A fitted model's guesses for real and hypothetical materials:

We ran ML-G0W0 with spin-orbit coupling on Y2Si2S7 [P-1] and found that its predicted band gap is 3.82 eV.

When Ba1 Sb2 Se4 [Cmcm, orthorhombic] is calculated with ML-r2SCAN and r2SCAN+rVV10, the low-frequency dielectric constant is 127.

When strontium protactinium phosphide (Sr2PaP3) [Fddd, orthorhombic] is calculated with ML-r2SCAN+rVV10, the conduction-band effective mass is 0.70 m₀.

We ran ML-DFT-HSE06 on amorphous germanium-silicon-antimony-sulfur (20 at.% Ge, 10 at.% Si, 6 at.% Sb and 64 at.% S) (remark: a learned potential made the glass) and found that its predicted bandgap energy with band tails omitted is 2.97 eV.